# Output of a DFT surrogate for materials that may not exist (not simulated directly)

With ML-DFT-r2SCAN, we obtain for V2Pd4Ga2B (space group #12) an absorptive part of the interband relative permittivity at 0.75 eV of 41.1.
Calculations on In5AuTe8 (space group #194) with ML-r2SCAN + spin-orbit coupling yield a conduction-electron spin splitting of 0.1 meV.
With ML-DFT-r2SCAN, we obtain for YZn2AgO4 (space group #121) (absolute temperature 300 K) a % of heat-carrying phonon scattering from 4ph processes of 21.3.
With ML-DFT-r2SCAN, we obtain for FeMn2S4 (space group #74) a largest principal plasma frequency of 1.69 eV.